Estimates for ideal, clean interfaces

| Compound | Theory | Remark | Result |
|---|---|---|---|
| Cmcm YSi(111) covered by Fm-3m Co2MnSi(111) | surrogate r²SCAN+rVV10 | - | work of separation (WoS) 3.55 J/m^2 |
| P63/mmc Pt2Si3(0001) covered by P63/m Nb3S4(10-10) | surrogate r²SCAN+rVV10 | - | work of separation (WoS) 1.81 J/m^2 |
| P63/mmc Ti3AlC2(0001) covered by P-3m1 Ta2C(0001) | surrogate r²SCAN+rVV10 | - | work of separation (WoS) 5.46 J/m^2 |
| P21/m PbTi3O7(001) covered by P63/mmc Ti(0001) | surrogate r²SCAN+rVV10 | this method failed a lab check: work of separation | work of separation (WoS) 3.74 J/m^2 |
| I4/mmm In(110) on P41212 Ti5Si4(100) | surrogate r²SCAN+rVV10 | - | work of separation (WoS) 2.2 J/m^2 |
| R-3m Sb(0001) covered by Pm-3m TiRu(100) | surrogate r²SCAN+rVV10 | - | work of separation (WoS) 2.64 J/m^2 |
| Fm-3m Al(100) on Ibam Ba2ZnSb2(010) | surrogate r²SCAN+rVV10 | this method failed a lab check: work of separation | work of separation (WoS) 0.74 J/m^2 |
| Pm-3m TiRu(111) covered by Pm-3m YbIn(100) | surrogate r²SCAN+rVV10 | - | work of separation (WoS) 3.68 J/m^2 |
| R-3m KErS2(10-14) covered by P63/mmc WSe2(0001) | surrogate r²SCAN+rVV10 | - | work of separation (WoS) 0.32 J/m^2 |
| P6/mmm LaCu2(10-11) covered by P4/mbm V3B2(201) | surrogate r²SCAN+rVV10 | - | work of separation (WoS) 3.19 J/m^2 |
| Pm-3m RuAl(110) covered by P6/mmm TaB2(10-12) | surrogate r²SCAN+rVV10 | - | work of separation (WoS) 4.32 J/m^2 |
| Fm-3m VH2(110) on P-3m1 Sb2Te(0001) | surrogate r²SCAN+rVV10 | - | work of separation (WoS) 0.86 J/m^2 |
| F-43m CuI(110) covered by P63/mmc Lu(0001) | surrogate r²SCAN+rVV10 | this method failed a lab check: work of separation | work of separation (WoS) 1.81 J/m^2 |
| Mg(0001) coating on polar orthorhombic hafnia-type HfO2(100) | surrogate r²SCAN+rVV10 | this method failed a lab check: a work of adhesion's change between two substrates | interfacial cleavage energy 0.95 J/m^2 |
| Tl(0001) coating on CaMoO4(112) | surrogate r²SCAN+rVV10 | this method failed a lab check: a work of adhesion's change between two substrates | interfacial cleavage energy 0.43 J/m^2 |
| Fddd TiSi2(010) on Pm-3m CsBr(110) | surrogate r²SCAN+rVV10 | this method failed a lab check: work of separation | work of separation (WoS) 0.49 J/m^2 |